Surrogate-model predictions

Task: estimate the ML-predicted HSE06 result for Ru_C + V_C complex, q = 0 in 3C-SiC.
Answer: migration barrier 4.64 eV

Q: What does ML-predicted r2SCAN give for interstitial Ta atoms, q = +5 in TiO2 (rutile)?
A: The migration energy is 1.36 eV.

Task: estimate the ML-predicted r2SCAN result for Br_O–V_O pair in charge state +3 in Ga2O3 [C2/m] (β-phase).
Answer: long-range migration barrier 2.43 eV

Task: estimate the estimated HSE06 result for Be migration by the interstitial mechanism in BN [F-43m] (zinc-blende, charge +2).
Answer: long-range migration barrier 1.75 eV

Q: What does ML-HSE06 give for Ru interstitial in the +3 charge state in CdTe (zinc-blende)?
A: The migration enthalpy is 1.05 eV.

Task: estimate the estimated r2SCAN result for diffusing N interstitials in the +1 charge state in SiO2 [P3221] (α-quartz).
Answer: long-range migration barrier 1.35 eV

Q: What does surrogate r2SCAN give for vacancy-mediated Ge_C (V_C partner) in rock-salt TiC?
A: The energy barrier for diffusion (excluding formation) is 4.59 eV.

Task: estimate the ML-HSE06 result for diffusing Si interstitials with charge -2 in ZnTe (zinc-blende).
Answer: migration barrier 0.84 eV

Task: estimate the ML-predicted HSE06 result for interstitial phosphorus diffusion in MgO [Fm-3m] (rock-salt, charge +1).
Answer: migration barrier 1.53 eV

Task: estimate the ML-estimated HSE06 result for Ag hopping via vacancies in C [Fd-3m] (diamond-cubic, on C's site, paired with a vacancy of C, charge 0).
Answer: migration barrier 8.72 eV

Q: What does ML-HSE06 give for interstitial palladium diffusion in YF3 [Pnma] (orthorhombic, charge +3)?
A: The migration barrier is 2.01 eV.

Task: estimate the estimated HSE06 hybrid DFT result for vanadium diffusing interstitially in tin(II) oxide (SnO) [#129] (tetragonal, q=+4).
Answer: migration barrier 1.12 eV

Task: estimate the ML-r2SCAN result for interstitially diffusing Pd in the +2 charge state in GeO2 [P42/mnm] (rutile).
Answer: diffusion barrier 0.9 eV

Q: What does ML-predicted r2SCAN give for the W interstitial carrying total charge +4 in GaN (wurtzite)?
A: The activation energy for migration is 1.69 eV.

Q: What does estimated HSE06 give for the Si_Ga-V_Ga pair carrying total charge -2 in zinc-blende GaSb?
A: The migration barrier is 1.96 eV.

Q: What does surrogate HSE06 give for the 0 state of Se on interstitial sites in Al2O3 [C2/m] (θ-phase)?
A: The kinetic barrier to long-range diffusion is 0.26 eV.

Q: What does estimated HSE06 give for the interstitial As atom in the -1 charge state in Sc2O3 [Ia-3] (bixbyite)?
A: The activation energy for migration is 1.22 eV.

Q: What does ML-predicted r2SCAN give for diffusing Sc interstitials with charge +1 in HfZrO4 [Pc] (ordered ferroelectric)?
A: The migration barrier is 2.11 eV.

Task: estimate the estimated r2SCAN result for As migration by the interstitial mechanism in Y3Al5O12 [Ia-3d] (garnet, charge -1).
Answer: energy barrier for diffusion (excluding formation) 0.72 eV

Q: What does ML-estimated HSE06 give for diffusing H interstitials with charge +1 in LaAlO3 (rhombohedral)?
A: The diffusion barrier is 0.54 eV.

Task: estimate the estimated r2SCAN result for Cu migration by the interstitial mechanism in SiGe [F-43m] (ordered zinc-blende, charge -1).
Answer: activation energy for migration 0.65 eV

Q: What does estimated r2SCAN give for I migration by the interstitial mechanism in ZnSe [F-43m] (zinc-blende, charge +1)?
A: The activation energy for migration is 0.7 eV.

Q: What does ML-estimated r2SCAN give for As on interstitial sites carrying total charge +1 in AlN (wurtzite)?
A: The migration barrier is 1.13 eV.

Task: estimate the surrogate r2SCAN result for the interstitial B atom in charge state +3 in Y2O3 [Ia-3] (bixbyite).
Answer: rate-limiting migration barrier 1.73 eV

Q: What does ML-predicted r2SCAN give for the +2 state of Ca(i) in YOF (rhombohedral)?
A: The rate-limiting migration barrier is 1.92 eV.

Q: What does ML-HSE06 give for Si migration by the vacancy mechanism in ZnS [F-43m] (zinc-blende, on S's site, paired with a vacancy of S, charge 0)?
A: The hopping barrier for long-range diffusion is 2.15 eV.

Task: estimate the ML-r2SCAN result for interstitial Co atoms in charge state 0 in ZrO2 (tetragonal).
Answer: migration barrier 1.43 eV

Task: estimate the surrogate r2SCAN result for Co interstitial with charge 0 in ZnO (wurtzite).
Answer: migration barrier 0.51 eV

Task: estimate the ML-estimated r2SCAN result for Be_N + V_N complex in TaN (WC-type).
Answer: rate-limiting migration barrier 4.34 eV

Task: estimate the ML-r2SCAN result for Lu on interstitial sites [+3] in ZrSiO4 [I41/amd] (zircon-type).
Answer: diffusion barrier 0.99 eV

Task: estimate the surrogate r2SCAN result for interstitially diffusing F in TiSi2 (C54).
Answer: migration barrier 0.84 eV

Q: What does estimated r2SCAN give for In migration by the vacancy mechanism in Si [Fd-3m] (diamond-cubic, on Si's site, paired with a vacancy of Si, charge -2)?
A: The migration barrier is 2.02 eV.